Estimates for ideal, clean interfaces

With surrogate r2SCAN+rVV10, we obtain for Fm-3m Cu(111) on P3121 Se(10-10) (remark: this method failed a lab check: work of separation) a W_sep of 1.36 J m⁻². With surrogate r2SCAN+rVV10, we obtain for Pbam Ti9Se2(010) on P212121 Rb2S5(001) (remark: this method failed a lab check: work of separation) a W_sep of 3.09 J m⁻². Calculations on P6_3/mmc Tc (0001) on I4/mcm Ir3Si (101) with surrogate r2SCAN+rVV10 yield a W_sep of 5.48 J m⁻². With surrogate r2SCAN+rVV10, we obtain for F-43m BAs(110) on I4/mmm Ba2ZrS4(101) a W_sep of 0.66 J m⁻². With surrogate r2SCAN+rVV10, we obtain for F-43m ZnSe (110) on P4_12_12 SiO2 (100) a W_sep of 1.3 J m⁻². With surrogate r2SCAN+rVV10, we obtain for Pm-3m RuAl (100) on P6/mmm NbB2 (0001) a W_sep of 6.08 J m⁻². With surrogate r2SCAN+rVV10, we obtain for F-43m VFeSb(110) on P63/mmc AgAlO2(10-10) a W_sep of 1.38 J m⁻². With surrogate r2SCAN+rVV10, we obtain for R-3m LiCoO2 (0001) on Pnma Sr2Ge (010) a W_sep of 1.1 J m⁻².